Estimates, from a fitted model

# ML-estimated highest phonon frequency [meV]; ML-estimated Debye temperature [kelvin]; ML-estimated Vickers hardness H_V [GPa]
Ti$_{0.8}$Zr$_{0.2}$C: 83.4, 850, 28.0
GdNbS$_{4}$: 51.2, 288, 2.71
Cs3Ni2I9: 26.6, 105, 0.82
CLiNS: 266, 246, 1.38
CaF$_{6}$Sn: 77.4, 259, 1.69
N$_{0.02}$Sb$_{0.98}$O$_{2}$: 106, 390, 8.6
Pb$_{0.96}$In$_{0.04}$ (Fm$\bar{3}$m, no. 225): 10.8, 102, 0.348
Ba2NbAlO6: 96.3, 518, 13.4
B$_{2}$GeO$_{5}$: 161, 621, 10.6
AlPMoO7: 155, 422, 7.3
Ca$_{2}$MgMoO$_{6}$: 99.6, 565, 8.7
H$_{2}$LiO$_{4}$: 320, 424, 1.49
EuH$_{6}$Sn: 227, 255, 2.48
La7O12: 57.0, 355, 5.2
CMnSb: 101, 322, 5.9
Bi$_{4}$NiO$_{10}$S$_{3}$Sr$_{2}$: 97.8, 250, 3.04